Surrogate-model predictions for possibly hypothetical materials.

Calculations on CsLuF4 (Cmcm) with ML-DFT (r2SCAN) yield an ε∞ of 2.1.
With ML-r2SCAN with hybrid band edges, we obtain for the monolayer MoTe2–Hf0.7Ga0.3O1.85 interface (remark: a learned potential made the glass; this method failed a lab check) a conduction-edge offset (Hf0.7Ga0.3O1.85 minus MoTe2) of 1.4 eV.